# Estimates from a network trained on simulations for possibly hypothetical materials (not simulated directly)

Compound, Space group, Case, Functional, Specific surface energy [J m-2]
LiCu2Ge, Fm-3m, (110) surface, ML-DFT (PBEsol), 1.03
Ta₅Ge (310) surface, Pm, -, ML-r2SCAN meta-GGA, 2.45
Ta₃NbB (131) surface, Cmcm, -, ML-r2SCAN meta-GGA, 2.98
Co₃Ni₄ (10-11) surface, R-3m, -, ML-r2SCAN meta-GGA, 2.48
La2PdPt4Sn3, P-4m2, (113) surface, ML-r2SCAN meta-GGA, 1.04
Rb₃PaNp₃S₈ (0001) surface, R-3m, -, ML-r²SCAN+rVV10, 0.46
AcAsO4, P21/c, (10-2) surface, ML-r²SCAN+rVV10, 0.81
BaAu2Al3, C2/m, (101) surface, ML-r2SCAN meta-GGA, 0.86
Pb₂Nb₂O₃(SeO₃)₄ (100) surface, C2/c, -, ML-r²SCAN+U, 0.34
AuSb₅ (111) surface, Cmmm, -, ML-r2SCAN meta-GGA, 0.33
LaTi₅N₅ (010) surface, C2/m, -, ML-r2SCAN meta-GGA, 1.17
Ti₂GeO₆ (110) surface, P-1, -, ML-r2SCAN meta-GGA, 0.59